Estimated by a model fitted to DFT

estimated r2SCAN+rVV10 gives the Pnma Cr₃C(011)/P4/mmm CuAu(110) interface a work of separation of 3.75 J/m².
estimated r2SCAN+rVV10 predicts that the Fm3̄m LaMg₃(110)/P6₃/mmc cobalt(0001) interface has a work of separation of 3 J/m².
estimated r2SCAN+rVV10 gives P63/mmc Ti2InN(0001) on Pnma PdGe(011) a work of separation of 3.52 J/m².
estimated r2SCAN+rVV10 gives the P6̄2m palladium silicide (101̄0)/P6₃/mmc SrIn₂P₂(0001) interface (remark: this method failed a lab check: work of separation) a work of separation of 2.34 J/m².
estimated r2SCAN+rVV10 predicts that R32 Ni3S2(10-11) on Pm-3m YPd3(100) has a work of separation of 2.59 J/m².
estimated r2SCAN+rVV10 predicts that the Pmmn Cu₃Sn(001)/Ibam silicon disulfide (110) interface (remark: this method failed a lab check: work of separation) has a work of separation of 0.27 J/m².
estimated r2SCAN+rVV10 predicts that the Pn3̄m cuprous oxide (110)/F4̄3m beryllium selenide (110) interface has a work of separation of 0.8 J/m².
estimated r2SCAN+rVV10 predicts that the Fm3̄m ceria(111)/I4̄2d copper indium sulfide (110) interface has a work of separation of 0.7 J/m².
estimated r2SCAN+rVV10 gives the I4₁md niobium arsenide (001)/Pnma titanium monoboride (210) interface a work of separation of 4.31 J/m².
estimated r2SCAN+rVV10 gives the P6/mmm tantalum diboride (0001)/Pm3̄m TiRu(110) interface a work of separation of 5.44 J/m².
estimated r2SCAN+rVV10 gives the P4mm barium titanate (110)/Fd3̄m cobalt chromite (110) interface a work of separation of 2.82 J/m².
estimated r2SCAN+rVV10 predicts that the Pm3̄m tetrairon nitride (100)/P4₁2₁2 MgAs₄(100) interface (remark: this method failed a lab check: work of separation) has a work of separation of 2.57 J/m².
estimated r2SCAN+rVV10 predicts that I4/m Ti5Te4(110) on Fm-3m Pd(111) has a work of separation of 2.6 J/m².
estimated r2SCAN+rVV10 predicts that the Fd3̄m TiW(111) [bcc (111)]/P4₂/mnm chromium dioxide (101) interface has a work of separation of 5.19 J/m².
estimated r2SCAN+rVV10 predicts that the Pm3̄m NdCd(111)/I4/mmm molybdenum disilicide (001) interface has a work of separation of 2.7 J/m².
estimated r2SCAN+rVV10 gives the P6₃/mmc Ru₂B₃(101̄2)/P6₃/mmc lutetium(0001) interface a work of separation of 4.32 J/m².
estimated r2SCAN+rVV10 gives the Im3̄m tungsten(110)/Fm3̄m lead(110) interface a work of separation of 2.1 J/m².
estimated r2SCAN+rVV10 gives F-43m AlSb(100) on Fm-3m CaS(100) a work of separation of 0.54 J/m².
estimated r2SCAN+rVV10 gives the P6̄m2 zirconium monotelluride (112̄0)/R3̄c indium borate (101̄4) interface (remark: this method failed a lab check: work of separation) a work of separation of 1.49 J/m².
estimated r2SCAN+rVV10 predicts that the I4/m Ti₄O₅(100)/Im3̄m tungsten(110) interface has a work of separation of 3.53 J/m².
estimated r2SCAN+rVV10 gives the P6₃/mmc niobium diselenide (0001)/Pnma Ir₃Si₄(100) interface a work of separation of 1.2 J/m².
estimated r2SCAN+rVV10 gives the Fm3̄m dysprosium dihydride (111)/Pnnm nickel diantimonide (010) interface a work of separation of 1.46 J/m².
estimated r2SCAN+rVV10 predicts that the Fm3̄m iridium(111)/I4̄2d silica(001) interface (remark: this method failed a lab check: work of separation) has a work of separation of 1.81 J/m².
estimated r2SCAN+rVV10 predicts that strontium fluoride (110) (fluorite structure) covered by CuAu(101) (remark: this method failed a lab check: a work of adhesion's change between two substrates) has a work of separation of 0.46 J/m².
estimated r2SCAN+rVV10 predicts that the Im3̄m cesium(100)/Im3̄m tantalum(110) interface has a work of separation of 0.9 J/m².
estimated r2SCAN+rVV10 gives the P4/mbm V₃B₂(100)/Pm3̄m Ti₃InN(100) interface a work of separation of 4.89 J/m².
estimated r2SCAN+rVV10 gives the P4₂/mnm ruthenium dioxide (100)/I4̄2m Zr₃GeO₈(101) interface (remark: this method failed a lab check: work of separation) a work of separation of 1.75 J/m².
estimated r2SCAN+rVV10 gives the I4/mmm Na₄OI₂(001)/P6₃/mmc molybdenum disulfide (0001) interface a work of separation of 0.24 J/m².
estimated r2SCAN+rVV10 predicts that the Pm3̄m cesium auride (110)/P4₂/mnm germanium dioxide (100) interface has a work of separation of 0.6 J/m².
estimated r2SCAN+rVV10 predicts that P63/mmc Zr(0001) on I4/mmm Li2CN2(101) (remark: this method failed a lab check: work of separation) has a work of separation of 0.86 J/m².
estimated r2SCAN+rVV10 predicts that the P4/nmm lanthanum copper oxyselenide (101)/Pnma molybdenum trioxide (100) interface has a work of separation of 0.74 J/m².
estimated r2SCAN+rVV10 predicts that the R3̄m KPrS₂(101̄4)/R3̄m RbTbS₂(101̄4) interface has a work of separation of 1.02 J/m².